| crystal | functional | remark | n-type SBH [eV] |
|---|---|---|---|
| Pm-3m Ti3AlC(100) on Fm-3m Cs2GeF6(110) | ML-r²SCAN+rVV10 with HSE06 band edges | this method failed a lab check | 1.20 |